Machine-learning estimates, not calculations

compound; space group; system; method; remark; result
diamond (carbon); -; pair made of a substitutional Fe atom and a H interstitial; ML-hybrid DFT (HSE06); -; pairing energy (energy cost of separating the pair) for Fermi level at the conduction band minimum 0.1 eV
hexagonal La2O3; P-3m1; Ge on La's site next to S on O's site; ML-hybrid DFT (HSE06); shallow levels aren't counted; (5+/3+) transition level above the valence band 1.57 eV
rock-salt magnesium oxide; -; pair made of an Ag atom occupying a Mg lattice site and a Cl interstitial; ML-hybrid DFT (HSE06); shallow levels aren't counted; (+/0) donor level above the valence band 1.8 eV
cubic boron nitride; -; pair made of a Mn atom occupying a B lattice site and a Cu interstitial; estimated hybrid DFT (HSE06); -; pairing energy (energy cost of separating the pair) for Mn_{B}^+ + Cu_{i}^+ -> (Mn_{B}-Cu_{i})^2+ 0.45 eV
β-Ga2O3; C2/m; Ca on Ga's site next to Sr on Ga's site; ML-estimated hybrid DFT (HSE06); -; pairing energy (energy cost of separating the pair) for Ca_{Ga}^- + Sr_{Ga}^- -> (Ca_{Ga}-Sr_{Ga})^2- -0.37 eV
IGZO; P2/m; pair made of an Ag atom occupying a Zn lattice site and a Ca atom occupying a Ga lattice site, an ordered alloy; ML-predicted hybrid DFT (HSE06); -; pairing energy (energy cost of separating the pair) for neutral defects 0.3 eV
wurtzite gallium nitride; -; pair made of an As atom occupying a Ga lattice site and a F interstitial; surrogate hybrid DFT (HSE06); -; pairing energy (energy cost of separating the pair) for As_{Ga}^0 + F_{i}^- -> (As_{Ga}-F_{i})^- 0.51 eV
α-alumina; R-3c; pair made of a Mg atom occupying an Al lattice site and a Sn atom occupying an Al lattice site; surrogate hybrid DFT (HSE06); -; pairing energy (energy cost of separating the pair) for Mg_{Al}^0 + Sn_{Al}^+ -> (Mg_{Al}-Sn_{Al})^+ 0.15 eV
zirconia; P42/nmc; migration of the Ti interstitial, tetragonal, charge state +3; ML-estimated DFT (r2SCAN); -; migration barrier 2.44 eV
4H-silicon carbide; -; pair made of a Ca atom occupying a C lattice site and a Sn atom occupying a Si lattice site; ML-predicted hybrid DFT (HSE06); shallow levels aren't counted; (+/0) donor level above the valence band 1.08 eV
wurtzite BeO; P63mc; Hf on Be's site next to In on Be's site; estimated hybrid DFT (HSE06); -; pairing energy (energy cost of separating the pair) for Hf_{Be}^- + In_{Be}^- -> (Hf_{Be}-In_{Be})^2- 1.5 eV
alpha-quartz silica; P3221; pair made of a C interstitial and a Cr interstitial; ML-predicted hybrid DFT (HSE06); shallow levels aren't counted; (0/-) acceptor level above the valence band 5.67 eV
YOF; R-3m; Au migration by the interstitial mechanism, rhombohedral, charge +1; ML-DFT (r2SCAN); -; migration barrier 1.39 eV
cubic yttrium oxide; -; pair made of a Hf atom occupying an Y lattice site and a Se atom occupying an O lattice site; ML-estimated hybrid DFT (HSE06); shallow levels aren't counted; (3+/+) transition level above the valence band 1.07 eV
2H-tungsten disulfide; -; pair made of a Re atom occupying a W lattice site and a Li interstitial; ML-hybrid DFT (HSE06); -; pairing energy (energy cost of separating the pair) for Re_{W}^0 + Li_{i}^+ -> (Re_{W}-Li_{i})^+ -0.08 eV
zinc-blende indium phosphide; -; pair made of a H interstitial and a vanadium interstitial; estimated hybrid DFT (HSE06); shallow levels aren't counted; (2+/+) double donor level below the conduction band 0.5 eV